These calculated values have been blurred a little, so none is exact

Crystal	System	Theory	Result
GeO2	mobile interstitial N in the -1 charge state, α-quartz	approximate r2SCAN	migration barrier (in all three dimensions) 1.5 eV
cubic BN	Ag on interstitial sites in the 0 charge state, unpaired electrons: 1	approximate HSE06	kinetic barrier to long-range diffusion (in all three dimensions) 2.51 eV